A fitted model's guesses for possibly hypothetical materials (not calculations)

formula	functional	remark	electron barrier [eV]
Pm-3m FeNi3(100) on F-43m CuI(100)	ML-r2SCAN+rVV10 with HSE06 band edges	this method failed a lab check	1.91
Co₂MnSi (110) contact to TlInSe₂ (100), fit 4	ML-r2SCAN+rVV10 with HSE06 band edges	this method failed a lab check	0.00
AuZn (110) contact to BaZrO₃ (100)	ML-r2SCAN+rVV10 with HSE06 band edges	this method failed a lab check	1.52
PtSe₂ (0001) contact to SrV₂O₆ (100)	ML-r2SCAN+rVV10 with HSE06 band edges	this method failed a lab check	0.41
PtTe₂ (0001) contact to Sr₂Ta₂O₇ (010)	ML-r2SCAN+rVV10 with HSE06 band edges	this method failed a lab check	1.50
Cu₃Sn (001) contact to SrS₂ (001)	ML-r2SCAN+rVV10 with HSE06 band edges	this method failed a lab check	1.75
Ti₂AlC (0001) contact to MgB₉N (0001)	ML-r2SCAN+rVV10 with HSE06 band edges	this method failed a lab check	0.84
TaN (101̄0) (P6̄2m) contact to Ho₂O₂Se (0001)	ML-r2SCAN+rVV10 with HSE06 band edges	this method failed a lab check; 4f levels left out	1.10